Machine-learning estimates (not first-principles results).

Calculations on the Ge<sub>0.75</sub>Si<sub>0.25</sub>/Ge<sub>0.71875</sub>Si<sub>0.28125</sub> heterojunction, strained to Ge (001) with ML-HSE06 + SOC (remark: this method failed a lab check) yield a conduction band offset of Si<sub>0.28125</sub>Ge<sub>0.71875</sub> with respect to Si<sub>0.25</sub>Ge<sub>0.75</sub> of -0.04 eV.